Values estimated by a neural network for real and hypothetical materials (not first-principles results):

We ran ML-r²SCAN+rVV10 on Sr2Bi4Ta (space group I4/mmm) and found that its interband ε2 (0.75 eV) is 31.5.